triclinic BeHg3S4 (space group No. 2); ML-r2SCAN, without spin-orbit coupling, over all directions; conduction-band effective mass: 0.15 m₀